Surrogate-model predictions

{"formula": "PaN (100)/cubic C (110)", "xc": "surrogate r2SCAN+rVV10", "remark": "this method failed a lab check: work of separation", "work of separation [J/m^2]": 3.82}
{"formula": "Ir (110)/bcc W (111)", "xc": "surrogate r2SCAN+rVV10", "work of separation [J/m^2]": 6.93}
{"formula": "HfGe2 (010)/VRh3 (110)", "xc": "surrogate r2SCAN+rVV10", "work of separation [J/m^2]": 4.62}
{"formula": "P4132 Ta3Al2C(100) on I4/m Nb5Se4(110)", "xc": "surrogate r2SCAN+rVV10", "work of separation [J/m^2]": 2.24}